Ir(100)/1L-TiS<sub>3</sub> junction by ML-r²SCAN+rVV10 with HSE06 band edges (remark: this method failed a lab check) → φ<sub>Bn</sub> 0.07 eV